Estimates for ideal, clean interfaces

compound, theory, remark, work of separation per unit area [J m⁻²]
P63/mmc PtSn(10-11) on P42/mnm SnO2(110), estimated r2SCAN+rVV10, this method failed a lab check: work of separation, 1.56
double perovskite tricalcium tungstate (001) on cubic germanium(110), estimated r2SCAN+rVV10, -, 0.89